Machine-learning estimates, not calculations

Compound  Symmetry  System  Functional  Result
BN  F-43m  Br on N's site next to S on N's site  ML-predicted HSE06  E_b for neutral pair from neutral constituents (> 0 is attractive) 0.16 eV
baddeleyite-type hafnium oxide  -  C-H pair (C_{Hf}–H_{i})  surrogate HSE06  E_b for C_{Hf}[1+] + H_{i}[1+] → (C_{Hf}–H_{i})[2+] (> 0 is attractive) 0.99 eV
alpha-alumina  R-3c, no. 167  Cd-vacancy pair (Cd_{Al}–v_{O})  estimated HSE06  E_b for neutral pair from neutral constituents (> 0 is attractive) 4.57 eV
alpha-quartz GeO2  P3121  Ag on Ge's site next to P on Ge's site  surrogate HSE06  E_b for Ag_{Ge}[2−] + P_{Ge}[1+] → (Ag_{Ge}–P_{Ge})[1−] (> 0 is attractive) 1.91 eV
3C-SiC  F-43m  B on Si's site next to Ge on Si's site  estimated HSE06  E_b for B_{Si}[1−] + Ge_{Si}[0] → (B_{Si}–Ge_{Si})[1−] (> 0 is attractive) 0 eV
GaP (gallium phosphide)  -  Cl-W pair (Cl_{P}–W_{Ga})  estimated HSE06  E_b for Cl_{P}[0] + W_{Ga}[1−] → (Cl_{P}–W_{Ga})[1−] (> 0 is attractive) 1.04 eV
bixbyite indium oxide  Ia-3, no. 206  Ge-Fe pair (Ge_{In}–Fe_{i})  ML-predicted HSE06  E_b for Fermi energy at mid-gap (> 0 is attractive) -0.32 eV
monoclinic zirconia  P21/c, no. 14  Ti-W pair (Ti_{Zr}–W_{Zr})  ML-HSE06  E_b for Ti_{Zr}[1−] + W_{Zr}[0] → (Ti_{Zr}–W_{Zr})[1−] (> 0 is attractive) 0.07 eV
diamond cubic Si  Fd-3m  Lu on Si's site next to Pt on Si's site  ML-estimated HSE06  E_b for Lu_{Si}[1−] + Pt_{Si}[0] → (Lu_{Si}–Pt_{Si})[1−] (> 0 is attractive) 0.91 eV
alpha-quartz silica  -  Li-Li pair (Li_{Si}–Li_{i})  ML-predicted HSE06  E_b for Fermi energy at mid-gap (> 0 is attractive) 3.38 eV
antiferrodistortive strontium titanate  -  C-H pair (C_{O}–H_{i})  estimated HSE06  E_b for C_{O}[6+] + H_{i}[1+] → (C_{O}–H_{i})[7+] (> 0 is attractive) 0.12 eV
HfZrO4  Pc  Mn on Zr's site next to Sr on Hf's site, an ordered alloy  ML-HSE06  E_b for Mn_{Zr}[1−] + Sr_{Hf}[2−] → (Mn_{Zr}–Sr_{Hf})[3−] (> 0 is attractive) 0.03 eV
wurtzite ZnO  P63mc  C on Zn's site next to interstitial F  ML-predicted HSE06  E_b for neutral pair from neutral constituents (> 0 is attractive) 3.41 eV
sinoite (disilicon dinitride oxide)  -  Se-Te pair (Se_{N}–Te_{O})  estimated HSE06  E_b for neutral pair from neutral constituents (> 0 is attractive) 0.45 eV
GaN (gallium nitride)  -  complex of a F interstitial defect and a vanadium interstitial defect  ML-HSE06  E_b for neutral pair from neutral constituents (> 0 is attractive) 3.31 eV
Ge (germanium)  -  Al-Fe pair (Al_{Ge}–Fe_{i})  estimated HSE06  E_b for Al_{Ge}[1−] + Fe_{i}[1+] + h⁺ → (Al_{Ge}–Fe_{i})[1+] (> 0 is attractive) 0.59 eV
α-tin monoxide  -  In-Li pair (In_{Sn}–Li_{Sn})  estimated HSE06  E_b for Fermi energy at the valence band edge (> 0 is attractive) 0.18 eV
hexagonal lanthanum oxide  P-3m1, no. 164  C-Li pair (C_{La}–Li_{La})  ML-estimated HSE06  E_b for C_{La}[5−] + Li_{La}[2−] → (C_{La}–Li_{La})[7−] (> 0 is attractive) -0.88 eV
α-calcium fluoride  -  Y-C pair (Y_{Ca}–C_{i})  ML-HSE06  E_b for neutral pair from neutral constituents (> 0 is attractive) 3.73 eV
monoclinic InGaZnO4 (IGZO)  P2/m, no. 10  P-Zr pair (P_{Zn}–Zr_{Zn}), atomically ordered alloy  estimated HSE06  E_b for P_{Zn}[3+] + Zr_{Zn}[2+] → (P_{Zn}–Zr_{Zn})[5+] (> 0 is attractive) -1.33 eV
InP (indium phosphide)  -  F-Se pair (F_{P}–Se_{P})  ML-predicted HSE06  E_b for F_{P}[2+] + Se_{P}[1+] → (F_{P}–Se_{P})[3+] (> 0 is attractive) -0.42 eV
MgO (magnesium oxide)  -  B-Zr pair (B_{Mg}–Zr_{Mg})  ML-predicted HSE06  E_b for B_{Mg}[1−] + Zr_{Mg}[0] → (B_{Mg}–Zr_{Mg})[1−] (> 0 is attractive) 1.85 eV
GaSb (gallium antimonide)  -  O-H pair (O_{Sb}–H_{i})  ML-estimated HSE06  E_b for neutral pair from neutral constituents (> 0 is attractive) 1.98 eV
zinc-blende GaAs  F-43m  Br on As's site next to Mg on Ga's site  surrogate HSE06  E_b for Br_{As}[0] + Mg_{Ga}[1−] → (Br_{As}–Mg_{Ga})[1−] (> 0 is attractive) 0.6 eV
ZrSiO4  I41/amd  Be on Zr's site next to Fe on Zr's site  ML-estimated HSE06  E_b for Be_{Zr}[1−] + Fe_{Zr}[0] → (Be_{Zr}–Fe_{Zr})[1−] (> 0 is attractive) 0.62 eV
zinc-blende SiGe  F-43m, no. 216  B-W pair (B_{Si}–W_{Si}), atomically ordered alloy  ML-predicted HSE06  E_b for B_{Si}[1−] + W_{Si}[2+] → (B_{Si}–W_{Si})[1+] (> 0 is attractive) 0.54 eV
cubic C (carbon)  Fd-3m, no. 227  O-C pair (O_{C}–C_{i})  estimated HSE06  E_b for Fermi energy at mid-gap (> 0 is attractive) 5.34 eV
rutile (titanium dioxide)  -  Cl-Ni pair (Cl_{i}–Ni_{i})  estimated HSE06  E_b for Cl_{i}[1−] + Ni_{i}[0] → (Cl_{i}–Ni_{i})[1−] (> 0 is attractive) 0.32 eV
HfSiO4  I41/amd  Si on Hf's site next to interstitial C  estimated HSE06  E_b for Si_{Hf}[0] + C_{i}[1−] → (Si_{Hf}–C_{i})[1−] (> 0 is attractive) 2.72 eV